Within ML-DFT-r2SCAN, Va_N^× in UHfN2 in R-3m (N-rich) is found to have a formation energy of 4.37 eV.
YLaSe in I4/mmm was studied in ML-PBEsol with spin–orbit coupling, where its resistivity at 300 K equals 56 μΩ cm.